Calculated results with some random noise added

{"formula": "m-HfO2", "case": "F on O's site next to S on O's site", "xc": "approximate HSE06", "remark": "a level of F_O–S_O may be missing", "complex binding energy, F_O(0) + S_O(-1) → F_O–S_O(-1) [eV]": 0.64}
{"formula": "4H-SiC", "case": "substitutional Cl on the C site in the first coordination shell of the V_C defect", "xc": "approximate HSE06", "remark": "Cl_C–v_C(+1) has rearranged away from the named sites", "ε(+2/+1) above the valence band maximum [eV]": 1.06}